crystal; symmetry; case; theory; remark; result
amorphous 59.3HfO2–30.8ZrO2–9.9Y2O3 (mol%); -; -; ML-r2SCAN+rVV10; a learned potential made the glass; density 7.64 g/cm³
orthorhombic K3NdSi3O8(OH)2; Pnma, No. 62; -; ML-r2SCAN; 4f levels left out; estimated band gap 5.29 eV
orthorhombic LaErSc2O6; Pmc2_1, No. 26; (010) facet; an ML model of the study of adsorption in HSE06+D4 (starting from r2SCAN's structures); -; adsorption energy of OH by HSE06+D4 0.59 eV
tetragonal Mg5Ir4Si10; P4/mbm, No. 127; -; ML-r2SCAN; -; formation energy -0.45 eV/atom
rhombohedral Y6SeO12; R-3, No. 148; point defect N_O; ML-HSE06; further charges may be stable; transition level above valence band (+1/0) 1.32 eV
P3AuO6; P2/m; -; ML-r2SCAN; -; shear modulus 8.3 GPa
amorphous Ge15Ga5Te59Si21; -; -; ML-r2SCAN+D3; a learned potential made the glass; formation energy -0.01 eV/atom
orthorhombic In3AlO6; Pnma, No. 62; (211) facet; ML-r2SCAN; -; surface energy 1.40 J/m2
hexagonal Sr (10-11)/hexagonal AlN (11-20), fit 2; -; -; ML-r2SCAN+rVV10 with HSE06 band edges; this method failed a lab check; electron barrier 2.39 eV
monoclinic Fe2Sn2Ge4Te5Pt2Se8; C2, No. 5; point defect V_Ge; ML-HSE06; further charges may be stable; transition level above valence band (0/-1) 0.36 eV
Sb(0001) on Cu2O(111) (cuprite structure); -; -; ML-r2SCAN+rVV10 with HSE06 band edges; -; electron barrier 1.01 eV
triclinic CoZrO3; P-1, No. 2; -; ML-HSE06; -; electronic permittivity 4.52
monoclinic LaMgAuTe3; P2_1/m, No. 11; -; ML-r2SCAN+rVV10; -; formation energy -1.08 eV/atom
monoclinic Zn3Al2S6; Cm, No. 8; -; ML-r2SCAN; -; mean linear thermal expansion at 300 K 7.5 ppm/K
monoclinic Fe2CoAl8; C2/m, No. 12; (10-2) facet; ML-r2SCAN; -; work function 4.30 eV
orthorhombic BaSrMn2O6; Pnma, No. 62; (101) facet; ML-r2SCAN; -; surface energy 0.97 J/m2